Neural-network predictions (not calculations):

ML-hybrid DFT (HSE06) run on Cd2Zn3Se5 (space group I-4m2) finished: predicted band gap with spin-orbit coupling = 1.80 eV
ML-DFT (r2SCAN) run on (114)-oriented GeO4Zr surface (space group I4_1/a) finished: filled surface states above valence top = 0.70 eV
ML-DFT (r2SCAN) run on Ba2CuZn (space group Amm2) finished: states at the Fermi level = 0.83 per eV per atom
ML-DFT (r2SCAN) run on CoMo2Rh (space group P4/mmm) finished: plasmonic quality −ε1/ε2 at 633 nm = 0.13